# Estimates from a network trained on simulations for known or invented materials (not calculations)

ML-r²SCAN run on Y3NS3 (space group I4/mcm, No. 140) finished: static εr = 19.6